Rough figures, taken from calculations and perturbed at random

approximate HSE06 gives Hf on Si's site next to Zr on Si's site in α-quartz SiO2 a binding energy of the pair in charge state -1 of 0.26 eV. approximate HSE06 gives the Si-on-Al substitution and the H interstitial side by side in θ-Al2O3 a binding energy (positive if they attract) (Si_Al(+1) + H_i(-1) → Si_Al–H_i(0)) of 0.96 eV. approximate HSE06 predicts that Sc at a site normally held by Zr and Ti at a site normally held by Zr side by side in monoclinic ZrO2 has a location of ε(0/-1) above the valence band edge of 0.61 eV. approximate HSE06 predicts that interstitial H and Ga substituting for As side by side in zinc-blende GaAs (F-43m) has a pair binding energy (Ga_As(-1) + H_i(+1) → Ga_As–H_i(0)) of 1.34 eV.